Rough figures, taken from calculations and perturbed at random.

The short answer is that the approximate DFT-r2SCAN (-/4-) CTL above the VBM for P$_\text{Si}$-Si$_\text{Hf}$ in zircon-type HfO$_4$Si (remark: P_Si–Si_Hf(-4) may not be converged; the host may rearrange around P_Si–Si_Hf(-4)) is about 5.0 eV.
For P on Si's site next to vanadium (V, which isn't a vacancy) on Si's site in 4H-SiC (P63mc), the (2+/+) CTL above the VBM at the approximate DFT-r2SCAN level of theory is about 0.52 eV.
With exchange and correlation described by approximate DFT-HSE06, the (3-/4-) CTL above the VBM for Li on Zn's site next to a vacancy of Ga in InGaZnO4 (P2/m, an ordered alloy) (remark: Li_Zn–v_Ga(-3) can rearrange into a lower defect; Li_Zn–v_Ga(-4) can rearrange into a lower defect; Li_Zn–v_Ga(-4) may not be converged; Li_Zn–v_Ga can rearrange into a lower defect) is 2.32 eV.
System: Sn$_\text{In}$-Va$_\text{P}$ in InP; functional: approximate DFT-r2SCAN; (2+/0) CTL above the VBM: 0.41 eV.
Here the (+/0) CTL above the VBM for the Si$_\text{Hf}$ defect in orthorhombic HfO$_2$ (Pca2$_1$, no. 29) is given by approximate DFT-HSE06 as about 1.01 eV.
If approximate DFT-r2SCAN is used for N$_\text{O}$-Sc$_\text{Mg}$ in MgO, the resulting (+/0) CTL above the VBM is about 0.09 eV.
For B$_\text{N}$-O$_\text{N}$ in hexagonal BN, the (+/0) CTL above the VBM expected from approximate PBE0 is about 3.0 eV.
